Estimates from a network trained on simulations for real and hypothetical materials (not first-principles results):

cubic Co7Ag (Fm-3m) was studied in ML-r²SCAN, where its ε″ (interband, 0.5 eV) equals 78.
Within ML-r²SCAN, cubic Zr2Co6Be (Fm-3m) is found to have a root-mean-square Fermi velocity of 2.60 ×10⁵ m/s.
Within ML-r²SCAN, orthorhombic HfRhAu2 (Pmmn) is found to have an ε″ (interband, 2 eV) of 19.5.
Within ML-r2SCAN+rVV10, P42/nmc HgI2(001) on F-43m SiGe(110) is found to have a shortest interatomic distance across the interface of 2.68 angstrom.